Machine-learning estimates, not calculations

{"compound": "beta-Ga2O3", "space_group": "C2/m", "system": "Sb_Ga-V_O pair", "method": "estimated HSE06", "fixed-charge binding energy (q = +2) [eV]": 1}
{"compound": "diamond cubic Si", "system": "nearest-neighbour configuration of one Cu atom in an interstitial position and Bi at a site normally held by Si", "method": "estimated HSE06", "complex binding energy for total charge +1 [eV]": 0.02}
{"compound": "theta-Al2O3", "system": "C_Al substitution next to substitutional S on the O sublattice", "method": "surrogate HSE06", "binding energy associated with C_Al(0) + S_O(0) → C_Al–S_O(0) [eV]": 1.59}
{"compound": "o-HfO2", "space_group": "Pca21", "system": "one Ba atom in place of a host Hf atom with a single F atom replacing O as its nearest neighbour", "method": "estimated HSE06", "pair binding energy at total charge -1 [eV]": 0.9}
{"compound": "α-quartz SiO2", "system": "extra Li atom between lattice sites adjacent to one As atom in place of a host Si atom", "method": "estimated HSE06", "binding energy (Fermi level at the conduction band's bottom) [eV]": 0.74}